Surrogate-model predictions

I4/mmm SrGa4(112) on P-3m1 SrMg2N2(0001) was studied in surrogate r²SCAN+rVV10 (remark: this method failed a lab check: work of separation), where its work of separation W_sep equals 1 J/m^2.

Within surrogate r²SCAN+rVV10, Pm-3m NdHg(111) on Fm-3m ScSe(100) is found to have a work of separation W_sep of 1.2 J/m^2.

CdF₂(110) on a BP(110) substrate was studied in surrogate r²SCAN+rVV10, where its work of separation W_sep equals 1.4 J/m^2.

Pm-3m Ca3PN(100) on I4/mmm Ba2ZrO4(001) was studied in surrogate r²SCAN+rVV10, where its work of separation W_sep equals 0.9 J/m^2.

Within surrogate r²SCAN+rVV10, W₅Si₃(110) on a ZrPtGe(001) substrate is found to have a work of separation W_sep of 4 J/m^2.

δ-NbN(100) on a GaO₂H(100) substrate was studied in surrogate r²SCAN+rVV10 (remark: this method failed a lab check: work of separation), where its work of separation W_sep equals 0.9 J/m^2.

NiS(112̄0) on a tetragonal PbTiO₃(100) substrate was studied in surrogate r²SCAN+rVV10 (remark: this method failed a lab check: work of separation), where its work of separation W_sep equals 0.6 J/m^2.

P63/mmc Tc(0001) on P4mm PbTiO3(100) was studied in surrogate r²SCAN+rVV10 (remark: this method failed a lab check: work of separation), where its work of separation W_sep equals 2 J/m^2.

FePt(001) on a BaMoO₃(110) substrate was studied in surrogate r²SCAN+rVV10, where its work of separation W_sep equals 2.5 J/m^2.

Within surrogate r²SCAN+rVV10, TiH₂(112) on a BaSe(100) substrate (remark: this method failed a lab check: work of separation) is found to have a work of separation W_sep of 1.1 J/m^2.

Within surrogate r²SCAN+rVV10, the La(001)/TaSi₂(101̄1) interface (remark: this method has passed no lab check, and failed one on pairs that react) is found to have a work of separation W_sep of 2.7 J/m^2.

MgAg(100) on a GaSe(0001) (P6₃/mmc) substrate was studied in surrogate r²SCAN+rVV10 (remark: this method failed a lab check: work of separation), where its work of separation W_sep equals 0.5 J/m^2.

the Pd(001)/diamond-type C(001) interface was studied in surrogate r²SCAN+rVV10 (remark: this method failed its lab check), where its work of separation W_sep equals 3.3 J/m^2.

Within surrogate r²SCAN+rVV10, BaPdS₂(110) on a Sr₃P₂O₈(0001) substrate is found to have a work of separation W_sep of 0.5 J/m^2.

the Co(0001)/N-terminated Ti₃AlN(111) interface was studied in surrogate r²SCAN+rVV10 (remark: this method has passed no lab check, and failed one on pairs that react), where its work of separation W_sep equals 3.7 J/m^2.

Within surrogate r²SCAN+rVV10, Pm-3m PrHg(100) on P6/mmm TaB2(10-11) is found to have a work of separation W_sep of 2.7 J/m^2.